Neural-network predictions for possibly hypothetical materials

| Compound | Symmetry | Theory | Distance to the next valence band [eV] |
|---|---|---|---|
| Sn<sub>2</sub>LiCsF<sub>6</sub> | #146 | ML-r2SCAN+rVV10 | 0.669 |
| CrHf<sub>3</sub>P<sub>6</sub>O<sub>24</sub> | #146 | ML-r²SCAN | 0.001 |
| GaHf<sub>2</sub>P<sub>3</sub>O<sub>12</sub> | #167 | ML-r²SCAN | 0.003 |
| AuGePSe<sub>3</sub> | #2 | ML-r2SCAN+rVV10 | 0.320 |
| Be<sub>3</sub>Rb<sub>4</sub>O<sub>5</sub> | #15 | ML-r²SCAN | 0.001 |
| Zn<sub>5</sub>Rb<sub>10</sub>Cs<sub>2</sub>Fr<sub>3</sub>Br<sub>25</sub> | #17 | ML-r2SCAN+rVV10 | 0.001 |
| TcPbO<sub>4</sub>Br | #31 | ML-r²SCAN | 0.003 |
| TaFrCl<sub>6</sub> | #166 | ML-r2SCAN+rVV10 | 0.001 |